Estimates, from a fitted model

Columns: ML-estimated Debye temperature [K]; ML-estimated volume per atom [Å³]
SrCuGa2: 289 21.4
Rb2TlPt3: 164 24.8
CoRh2Se4: 261 17.93
NiK0.1Na1.9O2: 411 12.65
Y3As: 273 27.2
SmPbPd2: 169 20.2
Mo0.7W0.3Te2: 173 25.2
Sm26Ru8Cl9: 188 27.0
SiMo5P2: 462 14.14
Ag25Sb3O18: 192 15.15
CS (P-6m2): 151 23.4
YRu2Pb: 274 18.51
CoNaSe2: 271 19.65
Pt0.62Au0.38C2: 295 12.98
ScRu2.17Si1.83: 418 14.64
TbCuP2: 326 17.12
Ti2PW4: 364 15.02
EuRu2: 216 18.38
LaAlPt4: 274 17.72
RbMnAu: 146 28.1
Na6Hf10Al3C8O5: 410 13.95
KNi2As2: 213 19.91
NiAsS3: 250 18.82
LaNiAl4Si2 (P4/mmm): 458 18.17